Rough figures, taken from calculations and perturbed at random

Formula  Space group  System  Method  Remark  Result
monoclinic ZrO2  -  aluminum-nitrogen pair (Al_Zr–N_O)  approximate HSE06  Al_Zr–N_O(+4) has rearranged away from the named sites  transition level ε(4+/3+) measured from the VBM 0.9 eV
monoclinic Ga2O3  -  hafnium-lithium pair (Hf_Ga–Li_Ga)  approximate HSE06  -  binding energy E_b (positive means attraction) for Hf_Ga^+ + Li_Ga^- ⇌ (Hf_Ga-Li_Ga)^0 0.5 eV
InP  -  selenium-tin pair (Se_P–Sn_In)  approximate HSE06  -  binding energy E_b (positive means attraction) for Se_P^+ + Sn_In^+ + e⁻ ⇌ (Se_P-Sn_In)^+ -0.44 eV
zinc blende SiGe  F-43m  boron-antimony pair (B_Ge–Sb_Si), chemically ordered alloy  approximate HSE06  -  binding energy E_b (positive means attraction) for E_F = E_v + E_g/2 0.66 eV
Ge  -  indium-nitrogen pair (In_Ge–N_Ge)  approximate HSE06  -  binding energy E_b (positive means attraction) for E_F = E_v + E_g/2 1.5 eV
α-quartz SiO2  P3221  C on Si's site next to interstitial Na  approximate HSE06  C_Si–Na_i can rearrange into a lower defect  binding energy E_b (positive means attraction) for C_Si^+ + Na_i^+ ⇌ (C_Si-Na_i)^2+ -0.36 eV
MgO  -  lithium-vacancy pair (Li_Mg–Va_O)  approximate HSE06  -  binding energy E_b (positive means attraction) for neutral pair from neutral constituents 4.19 eV
C-type Sc2O3  -  fluorine-nitrogen pair (F_O–N_O)  approximate HSE06  -  binding energy E_b (positive means attraction) for F_O^- + N_O^- ⇌ (F_O-N_O)^2- -0.07 eV